Rough figures, taken from calculations and perturbed at random

Formula & Space group & System & Theory & Remark & Result \\
\hline
rhombohedral LaAlO3 & - & Hf on Al's site next to a vacancy of Al & approximate HSE06 & the host may rearrange around Hf_Al–v_Al(+2); the host may rearrange around v_Al(+2); a lower state of v_Al(+2) may be missing & binding energy when E_F lies at the valence band's top -0.78 eV \\
4H-SiC & P63mc & O at a site normally held by C in the first coordination shell of one P atom in place of a host Si atom & approximate HSE06 & - & equilibrium binding energy at the conduction band's bottom 2.15 eV \\
monoclinic HfO2 & P21/c & Sr atom occupying a Hf site paired with a F_i interstitial & approximate HSE06 & Sr_Hf–F_i(0) can rearrange into a lower defect; the host may rearrange around Sr_Hf–F_i(0); Sr_Hf–F_i can rearrange into a lower defect; the host may rearrange around Sr_Hf(0); the host may rearrange around F_i(0); F_i can rearrange into a lower defect & stabilization energy of the pair in Sr_Hf(0) + F_i(0) → Sr_Hf–F_i(0) 2.04 eV \\
Y3Al5O12 & Ia-3d & Ag migration by the interstitial mechanism, garnet, charge +1 & approximate HSE06 & - & migration barrier (in all three dimensions) 0.52 eV \\
zinc-blende GaAs & F-43m & vacancy on the As sublattice and a single Si atom replacing As side by side & approximate HSE06 & v_As can rearrange into a lower defect & defect-pair binding energy for Si_As(-1) + v_As(-1) → Si_As–v_As(-2) -0.41 eV \\
InGaZnO4 & P2/m & Zn vacancy, an ordered alloy & approximate HSE06 & the host may rearrange around v_Zn(+1); a lower state of v_Zn(+1) may be missing & +1/-2 ionization level above the VBM 1.35 eV \\
HfZrO4 & Pc & first-neighbour pair formed by Ta substituting for Hf and a vacancy left by a missing Hf atom, an ordered alloy & approximate HSE06 & Ta_Hf–v_Hf(-5) may not be converged; v_Hf can rearrange into a lower defect & binding energy of the -5 complex -0.23 eV \\
wurtzite GaN & - & complex of Cd on the Ga sublattice and a single Ca atom replacing Ga at nearest-neighbour separation & approximate HSE06 & - & pair binding energy at total charge 0 0.56 eV \\
h-BN & P63/mmc & C on N's site next to Si on B's site & approximate HSE06 & - & energy released by the reaction C_N(0) + Si_B(+1) → C_N–Si_B(+1) 0.06 eV \\
monoclinic ZrO2 & - & one Ta atom in place of a host Zr atom as a nearest neighbour of Sc at a site normally held by Zr & approximate HSE06 & the host may rearrange around Sc_Zr(+1) & pair binding energy for a Fermi level at the host's own trapped hole's level -0.06 eV \\
diamond & - & O replacing a C atom & approximate HSE06 & - & ε(-1/-2) referenced to the valence band edge 4.77 eV \\
diamond cubic Si & Fd-3m & Se on the Si site paired with an O atom at an interstitial site & approximate HSE06 & - & thermodynamic +1/0 level above the valence band 0.5 eV \\
bixbyite In2O3 & - & 1NN complex of a single In vacancy with Sn at a site normally held by In & approximate HSE06 & the host may rearrange around Sn_In–v_In(+2); v_In(+2) can rearrange into a lower defect; the host may rearrange around v_In(+2) & Fermi-level-dependent binding energy at the host's own trapped hole's level -0.55 eV \\
anatase TiO2 & - & single O vacancy and one Nb atom in place of a host Ti atom on neighbouring sites & approximate HSE06 & - & binding energy for Nb_Ti(+1) + v_O(+2) → Nb_Ti–v_O(+3) -0.26 eV \\
fluorite CaF2 & - & F_i interstitial beside a Na atom occupying a Ca site & approximate HSE06 & - & thermodynamic -1/-2 level above the valence band 2.62 eV \\